ML estimates for materials that may not exist (not first-principles results).

Calculations on Sc2Pt2In [P4/mbm] with ML-r²SCAN yield a free-carrier plasma frequency of 4.32 eV.